Every entry in this file is a machine-learned estimate of what the listed functional would return, not a calculated or measured result. Some random noise has been added.

The ML-predicted HSE06 number for the pair binding energy of the nearest-neighbour pair of Mn at an interstitial site and a single Zr atom replacing Ge in SiGe (F-43m) (remark: all defects neutral) is about 1.15 eV.
Question: For the first-neighbour pair formed by substitutional Sn on the Si site and one Ta atom in an interstitial position in Si (Fd-3m), what is the binding energy (neutral pair relative to its separate neutral parts, positive if bound) in ML-predicted HSE06? Answer: 0.07 eV.
Within ML-predicted HSE06, the neutral-pair binding energy for the nearest-neighbour pair of vanadium substituting for Ge and the Mg_Si substitutional defect in SiGe (F-43m) comes to about 1.7 eV.
For reference, the ML-predicted HSE06 neutral-interstitial binding energy for the Mo interstitial attached to a vacancy with two Ga on neighbouring lattice sites in Ge (Fd-3m) is 2.6 eV.
For the defect in Ge made by adding one Zn atom in an interstitial position to the vacancy-dopant cluster As2V (remark: all defects neutral), we find the ML-predicted HSE06 incremental interstitial binding energy to be about 4.30 eV.
Method: ML-predicted HSE06; property: binding energy (separated minus paired, all defects neutral); structure: a substitutional Te atom in the first coordination shell of interstitial Ta in silicon; value: about 0.6 eV.
We report the ML-predicted HSE06 pair binding energy (energy of the isolated neutral defects minus that of the neutral pair) for the nearest-neighbour configuration of Ni at a site normally held by Ge and Li on a host lattice site in germanium as 0.7 eV.
With exchange and correlation described by ML-predicted HSE06, the pair binding energy for Cr substituting for Si and the Sb-on-Si substitution on neighbouring sites in silicon (remark: all defects neutral) is 1.61 eV.
